## orthorhombic CoHf$_2$O$_5$ (Cmcm, No. 63)
ML-r²SCAN+U results
formation energy: -3.18 eV atom⁻¹

## Zn5CoNiGePd7 (Pmma)
ML-DFT-r2SCAN results
formation energy: -0.40 eV atom⁻¹

## orthorhombic Cu$_2$Rh$_3$Pd$_4$ (Fmmm, No. 69)
ML-DFT-r2SCAN results
formation energy: 0.03 eV atom⁻¹

## cubic Ba$_8$Y$_3$Pt$_4$O$_{18}$ (Pm$\bar{3}$m, No. 221)
ML-DFT-r2SCAN results
formation energy: -2.55 eV atom⁻¹

## monoclinic Co$_2$Rh$_4$Ir$_3$ (C2/m, No. 12)
ML-DFT-r2SCAN results
formation energy: 0.02 eV atom⁻¹

## rhombohedral Y$_3$Pd$_4$ (R$\bar{3}$, No. 148)
ML-DFT-r2SCAN results
formation energy: -0.92 eV atom⁻¹

## cubic Ba$_2$InFe$_2$Ni$_6$Se$_{17}$ (F$\bar{4}$3m, No. 216)
ML-r²SCAN+rVV10 results
formation energy: -0.60 eV atom⁻¹

## orthorhombic Ca$_2$Ta$_{12}$Sb$_3$Pd$_5$W$_{10}$ (Cmmm, No. 65)
ML-DFT-r2SCAN results
formation energy: -0.25 eV atom⁻¹

## monoclinic AuPa(AsS$_4$)$_2$ (C2/m, No. 12)
ML-DFT-r2SCAN results
formation energy: -0.48 eV atom⁻¹

## tetragonal Ni$_2$Pt$_9$Pd (P4/mmm, No. 123)
ML-DFT-r2SCAN results
formation energy: -0.06 eV atom⁻¹

## Sc2Te3 (Fddd)
ML-HSE06+D3 results
formation energy: -1.42 eV atom⁻¹

## tetragonal Ca$_2$Mn$_3$GaGe$_4$ (P$\bar{4}$m2, No. 115)
ML-DFT-r2SCAN results
formation energy: -0.44 eV atom⁻¹

## tetragonal Nb$_3$Ge$_5$ (P$\bar{4}$n2, No. 118)
ML-DFT-r2SCAN results
formation energy: -0.31 eV atom⁻¹

## hexagonal Y$_8$RuAl$_3$ (P6$_3$mc, No. 186)
ML-DFT-r2SCAN results
formation energy: -0.36 eV atom⁻¹

## orthorhombic AgRhPdSe$_4$ (Imma, No. 74)
ML-DFT-r2SCAN results
formation energy: -0.38 eV atom⁻¹

## Na2CdSnS4 (I-4)
ML-DFT-r2SCAN results
formation energy: -0.96 eV atom⁻¹

## cubic LiInSi (F$\bar{4}$3m, No. 216)
ML-DFT-r2SCAN results
formation energy: -0.19 eV atom⁻¹

## VCo3Cu4Te10 (Pnnm)
ML-DFT-r2SCAN results
formation energy: -0.15 eV atom⁻¹

## tetragonal U$_2$SbN$_2$ (I4/mmm, No. 139)
ML-DFT-r2SCAN results
formation energy: -1.48 eV atom⁻¹

## Li2Zn9Ag6Au15 (C2/c)
ML-DFT-r2SCAN results
formation energy: -0.23 eV atom⁻¹

## K2TaCu4S22 (Cm)
ML-DFT-r2SCAN results
formation energy: -0.38 eV atom⁻¹

## monoclinic Na$_2$TcBr$_4$Cl$_2$ (Cm, No. 8)
ML-r²SCAN+rVV10 results
formation energy: -1.25 eV atom⁻¹

## Tb4CoPt (F-43m)
ML-DFT-r2SCAN results
formation energy: -0.54 eV atom⁻¹

## triclinic Ba$_7$Ga$_7$Fe$_4$As$_9$O$_{18}$ (P1, No. 1)
ML-DFT-r2SCAN results
formation energy: -1.84 eV atom⁻¹

## tetragonal AgMgCrS$_3$ (P4mm, No. 99)
ML-r²SCAN+rVV10 results
formation energy: -0.94 eV atom⁻¹

## monoclinic KAgLaCl$_5$ (C2/c, No. 15)
ML-r²SCAN+rVV10 results
formation energy: -2.11 eV atom⁻¹

## rhombohedral KTlAl$_2$Br$_8$ (R$\bar{3}$, No. 148)
ML-r²SCAN+rVV10 results
formation energy: -1.39 eV atom⁻¹

## tetragonal Mn$_9$V$_{10}$Ga$_5$B$_4$ (I4/mmm, No. 139)
ML-DFT-r2SCAN results
formation energy: -0.35 eV atom⁻¹

## rhombohedral LiMn$_3$WF$_{10}$ (R3, No. 146)
ML-r²SCAN+U results
formation energy: -2.85 eV atom⁻¹

## trigonal HfNbInGe$_3$O$_{12}$ (P$\bar{3}$1c, No. 163)
ML-r²SCAN+rVV10 results
formation energy: -2.37 eV atom⁻¹

## orthorhombic Zr$_3$Fe$_{15}$Ni$_2$Ge (Cmcm, No. 63)
ML-DFT-r2SCAN results
formation energy: -0.12 eV atom⁻¹

## monoclinic NaLiHf$_2$TeS$_7$ (C2/c, No. 15)
ML-r²SCAN+rVV10 results
formation energy: -1.30 eV atom⁻¹